Machine-learning estimates, not calculations

P4/mmm CuAu(101) on R-3 SbI3(0001) / surrogate r2SCAN+rVV10 (remark: this method failed a lab check: work of separation) / work of separation: 0.59 J/m²
CdP$_2$(100) [Pna2$_1$]/AgScSe$_2$(10$\bar{1}$2) [P$\bar{3}$m1] interface / surrogate r2SCAN+rVV10 / work of separation: 0.67 J/m²
Nb$_2$GaC(0001) [P6$_3$/mmc]/Nb$_4$O$_5$(100) [P4$_2$/nmc] interface / surrogate r2SCAN+rVV10 / work of separation: 3.72 J/m²
PtS(100) [P4$_2$/mmc]/KHoS$_2$(0001) [R$\bar{3}$m] interface / surrogate r2SCAN+rVV10 / work of separation: 0.88 J/m²
Ti$_2$GaC(0001) [P6$_3$/mmc]/HfRu(111) [Pm$\bar{3}$m] interface / surrogate r2SCAN+rVV10 / work of separation: 4.66 J/m²
Co$_2$MnGe(100) [Fm$\bar{3}$m]/TiO(20$\bar{1}$) [C2/m] interface / surrogate r2SCAN+rVV10 / work of separation: 3.94 J/m²
Fm-3m HoTe(100) on Pnnm RuP2(101) / surrogate r2SCAN+rVV10 (remark: this method failed a lab check: work of separation) / work of separation: 1.95 J/m²
BaPd(010) [Cmcm]/SnTe(110) [Fm$\bar{3}$m] interface / surrogate r2SCAN+rVV10 (remark: this method failed a lab check: work of separation) / work of separation: 1.16 J/m²